crystal & functional & remark & estimated Eg (without band tails) [eV] \\
\hline
amorphous S-As-Ge (5 at.% As and 5 at.% Ge, balance S) & ML-DFT-HSE06 & a learned potential made the glass & 3.20 \\
amorphous Ge5Si2Te2S & ML-r²SCAN+D3 & a learned potential made the glass & 1.23 \\